Surrogate-model predictions

Zr substituting for Ga beside a Te atom occupying a Sb site in zinc-blende GaSb (space group F-43m) was studied in surrogate HSE06 (remark: shallow levels aren't counted), where its transition level above valence band (+2/0) equals 0.56 eV. A nearest-neighbor pair of an extra, interstitial Cu atom and interstitial Cu in α-quartz SiO2 (space group P3221) was studied in ML-predicted HSE06 (remark: shallow levels aren't counted), where its location of ε(+3/+2) above the valence band edge equals 0.9 eV. Within ML-predicted HSE06, a copper atom at an interstitial site beside oxygen substituting for nitrogen in h-BN (space group P63/mmc) (remark: shallow levels aren't counted) is found to have a ε(+1/0) above the valence band maximum of 2.4 eV. Within estimated HSE06, N on O's site next to a vacancy of Ti in antiferrodistortive SrTiO3 (remark: shallow levels aren't counted) is found to have a transition level above valence band (-2/-5) of 2.08 eV. A complex of a Zn atom occupying an Al site and a Cl interstitial in θ-Al2O3 (space group C2/m) was studied in surrogate HSE06 (remark: shallow levels aren't counted), where its thermodynamic +2/+1 level above the valence band equals 0.04 eV. A P atom occupying a Hf site beside a Ni atom occupying a Hf site in o-HfO2 (space group Pca21) was studied in estimated HSE06 (remark: shallow levels aren't counted), where its transition level above valence band (+2/+1) equals 0.59 eV. Within ML-HSE06, the Pd_Si-Co_i complex in zinc-blende SiC (remark: shallow levels aren't counted) is found to have a ε(+2/+1) above the valence band maximum of 0.13 eV. The Hf_Mo-H_i pair in bulk 2H-MoS2 was studied in ML-predicted HSE06 (remark: shallow levels aren't counted), where its energy of the 0/-1 transition above the valence band top equals 0.15 eV. Within ML-estimated HSE06, a nearest-neighbor pair of P replacing a Zr atom and P substituting for O in HfZrO4 (space group Pc) (an ordered alloy) (remark: shallow levels aren't counted) is found to have a +8/+6 thermodynamic level (from VBM) of 1.04 eV. Sn on Zn's site next to interstitial K in cubic ZnS was studied in ML-predicted HSE06 (remark: shallow levels aren't counted), where its transition level above valence band (+1/-1) equals 2.88 eV. Within ML-HSE06, the Cl interstitial and interstitial Co side by side in silicon (remark: shallow levels aren't counted) is found to have a ε(+2/+1) − E_V of 0.57 eV. The C_O-Zr_Sc complex in bixbyite Sc2O3 was studied in ML-predicted HSE06 (remark: shallow levels aren't counted), where its ε(+7/+5) − E_V equals 1.9 eV.